Machine-learning estimates, not calculations

TiO2 in I41/amd, As migration by the vacancy mechanism, anatase, on O's site, paired with a vacancy of O, charge -1 / ML-HSE06 / migration enthalpy: 2.97 eV
2H-WSe2 in P63/mmc, single Mg atom replacing W paired with the Ga-on-Se substitution at nearest-neighbour distance / ML-estimated HSE06 / binding energy (positive if they attract) (Ga_Se(0) + Mg_W(-1) → Ga_Se–Mg_W(-1)): 1.07 eV
quartz-type GeO2, Ti-on-Ge substitution paired with the F_O substitutional defect at nearest-neighbour distance / surrogate HSE06 (remark: shallow levels aren't counted) / +1/-1 level relative to the VBM: 4.29 eV
wurtzite ZnO in P63mc, nearest-neighbor pair of a Zn atom at an interstitial site and an extra, interstitial C atom / ML-HSE06 (remark: shallow levels aren't counted) / energy of the +3/+2 transition above the valence band top: 0.39 eV